Calculated results with some random noise added

crystal, case, method, migration barrier (within the (0 0 1) plane) [eV]
wurtzite AlN, "calcium diffusing interstitially, charge state +2", approximate HSE, 1.05